Machine-learning estimates, not calculations

[estimated r2SCAN+rVV10] Fddd TiSi2(010) on Pm-3m TaIr3(111): work of separation per unit area = 4.47 J m⁻²